Within ML-r2SCAN+rVV10 shifted to the HSE06 gap, AgLaAt2Cl2 (C2/c) is found to have a n_∞ of 2.19.